Learned estimates of DFT results

[ML-r²SCAN+rVV10 with HSE06 band edges] Al(100)/CaMg2Sb2(0001) interface (remark: this method failed a lab check): n-type barrier height = 0.84 eV
[ML-DFT (r2SCAN)] crystalline Al3WN4 on amorphous ZrO2 with 4.5 O/nm² between them (remark: a learned potential made the glass; this method failed a lab check): WF_eff = 4.00 eV
[ML-r²SCAN+U] As9B3Co4La4O28 [Cmme, #67], at 300 K: isotopically pure lattice thermal conductivity = 1.70 W m⁻¹ K⁻¹
[ML-hybrid DFT (HSE06)] Ti3Cu3Bi2Sb4 [Pm]: predicted bandgap = 0.00 eV